Machine-learning estimates, not calculations

Al2O3 (0001) [R-3c]/BaAgSb (0001) [P63/mmc] interface; ML-predicted r2SCAN+rVV10; work per unit area to separate the interface into two free surfaces: 1.25 J/m²
P63/mmc VP(10-10) on P-6m2 WN(10-10); ML-predicted r2SCAN+rVV10; work per unit area to separate the interface into two free surfaces: 1.24 J/m²
Ti2C (111) [Fd-3m]/GaN (10-10) [P63mc] interface; ML-predicted r2SCAN+rVV10 (remark: this method failed a lab check: work of separation); work per unit area to separate the interface into two free surfaces: 4.08 J/m²
I4/mcm SrS2(112) on Fm-3m LiF(100); ML-predicted r2SCAN+rVV10; work per unit area to separate the interface into two free surfaces: 0.47 J/m²
P212121 Ag2SiO3(001) on P-421m AgYTe2(100); ML-predicted r2SCAN+rVV10; work per unit area to separate the interface into two free surfaces: 1.95 J/m²
Mo2N (101) [I41/amd]/Ta2GaC (0001) [P63/mmc] interface; ML-predicted r2SCAN+rVV10; work per unit area to separate the interface into two free surfaces: 4.83 J/m²
YRh2 (111) [Fd-3m]/ThN (111) [Fm-3m] interface; ML-predicted r2SCAN+rVV10; work per unit area to separate the interface into two free surfaces: 3.03 J/m²
ZrMo2 (110) [Fd-3m]/TiRu (111) [Pm-3m] interface; ML-predicted r2SCAN+rVV10; work per unit area to separate the interface into two free surfaces: 5.23 J/m²